1. Nb2IrTb (F-43m): ML-r2SCAN+rVV10 shear modulus 44.9 GPa
2. monoclinic Bi3LaS8 (Cm): ML-r2SCAN+D4 formation energy -0.74 eV/atom
3. LaBr3(10-11) covered by NaBr(100): ML-r2SCAN+rVV10 with HSE06 band edges valence offset (film less substrate) 0.15 eV
4. a-Hf0.74Ta0.13Zr0.07La0.06Ox: ML-r2SCAN with HSE06's shift (remark: a learned potential made the glass; this method failed a lab check) predicted Tauc gap 5.10 eV
5. monoclinic VMnBiCaO6 (Pc): ML-r2SCAN+U electron effective mass 4.4 m_e
6. tetragonal Ga2CuAsS2 (I-4m2), Se_{S} center: ML-DD-RSH-CAM (remark: further charges may be stable) transition level above valence band (0/-1) 1.71 eV
7. monoclinic LiAcAs2 (P21/m), (012) face: ML-r2SCAN+rVV10 work function 3.60 eV
8. orthorhombic Ti2Ca2SrO7 (Cmc21), temperature: 300: ML-r2SCAN mean lattice thermal conductivity with one isotope of each element at 300 K by the Boltzmann equation in r2SCAN 3.16 W/(m K)
9. rhombohedral GaCu3Sc2 (R-3m): ML-r2SCAN predicted band gap 0.00 eV
10. orthorhombic GeSn2 (Immm), (110) face: ML-r2SCAN work function 4.34 eV
11. HfGa4Al (P4/mmm), Hf and Ga on each other's sites, charge: 0: ML-r2SCAN energy to exchange two nearby atoms 1.70 eV
12. a-Zr0.59Ba0.41Ox: ML-r2SCAN (remark: a learned potential made the glass) static dielectric constant 18.1
13. rhombohedral TaTiMgNaO6 (R3): ML-PBEsol bulk modulus 144 GPa
14. YSc7In24S48 (R3), (01-12) surface, from the bulk band edges: ML-r2SCAN ionization potential 6.37 eV
15. RbVBr3 (P63/mmc): ML-HSE06 electronic permittivity 3.24
16. a-Ba0.6La0.4O1.2 on a GaP substrate: ML-r2SCAN with hybrid band edges (remark: a learned potential made the glass; this method failed a lab check) electron barrier 0.72 eV